Approximate values: calculated results with some random noise added.

Approximate r²SCAN predicts the migration energy for two-dimensional diffusion in the (0 0 1) plane for Sb(i) diffusion in wurtzite GaN (P63mc, 1- charge state) (remark: In r2SCAN a form with the displaced host atom further from the guest, or the host further rearranged, lies up to 0.3 eV below the lowest compact form) to be about 1.9 eV.
Approximate r2SCAN (VASP, on a learned potential's structure, mesh ang: 32) | a Σ3(112) grain boundary in Rh with B in hole 1 | segregation energy per point defect | about -1.0 eV
Going by approximate HSE06, the association energy (Fermi level in the middle of the gap, positive if bound) for a gold substitutional paired with a vanadium interstitial in c-Si should be 1.49 eV.
The ideal work of separation obtained with approximate r2SCAN+rVV10 for orthorhombic SrSn (010) grown on FeB-type TiB (001) is about 1.4 J/m^2.
Approximate HSE06 + spin-orbit coupling | the SiSn (Sn fraction 0.03125)/SiGe (Ge fraction 0.25) heterojunction on a (001) Si0.25Ge0.75 substrate | conduction band offset E_c(second layer) − E_c(first layer) | 0.3 eV
The conduction band offset E_c(top layer) − E_c(bottom layer) that approximate r2SCAN+rVV10 with HSE06 band edges assigns to a PtSeTe/HfSe2 heterobilayer (remark: unreliable, as it has next to no gap) is about 1.23 eV.
For the segregation energy relative to the bulk for B for Si in plane 3 (site 2, with 4 Si as neighbours) at a contact of amorphous Ti0.50Si0.50 on Si, sample 22, the approximate HSE06 (VASP, unrelaxed) value is -0.4 eV.
When Cl migration by the interstitial mechanism in SnO2 (P42/mnm, rutile, charge -1) is treated with approximate r²SCAN, the E_mig along [0 0 1] is 0.35 eV.
